Neural-network predictions for materials that may not exist (not simulated directly).

* CsSc3Cu2Te6 (space group P-3m1, #164): ML-HSE06 estimated smallest valence-to-conduction band separation at the same k-point 0.98 eV
* Rb4TeRuBr12 (space group Fm-3m, #225): ML-HSE06 estimated smallest valence-to-conduction band separation at the same k-point 1.38 eV
* C6H6AgLiN4 (space group P21/c, #14): ML-r²SCAN+rVV10 estimated smallest valence-to-conduction band separation at the same k-point 4.06 eV
* Sr3P4 (space group Fdd2): ML-r²SCAN+rVV10 estimated smallest valence-to-conduction band separation at the same k-point 1.18 eV
* Ca2AlCr3O8 (space group R-3m, #166): ML-HSE06 estimated smallest valence-to-conduction band separation at the same k-point 4.76 eV
* TlCoNF7 (space group P-1): ML-HSE06 estimated smallest valence-to-conduction band separation at the same k-point 2.94 eV
* Sn2HgSrO5 (space group P2, #3): ML-r²SCAN+rVV10 estimated smallest valence-to-conduction band separation at the same k-point 1.71 eV
* Cu3NiBr8 (space group C2/m, #12): ML-HSE06 estimated smallest valence-to-conduction band separation at the same k-point 1.84 eV
* LaAsO4 (space group R-3, #148): ML-HSE06 estimated smallest valence-to-conduction band separation at the same k-point 6.48 eV
* MnPbI4 (space group C2/m): ML-r²SCAN+U+rVV10 estimated smallest valence-to-conduction band separation at the same k-point 2.73 eV
* K3Rb13Ni3Sb2P6 (space group P-1): ML-HSE06 estimated smallest valence-to-conduction band separation at the same k-point 1.25 eV
* Ni8Mo7CrS16 (space group P-1, #2): ML-HSE06 estimated smallest valence-to-conduction band separation at the same k-point 0.90 eV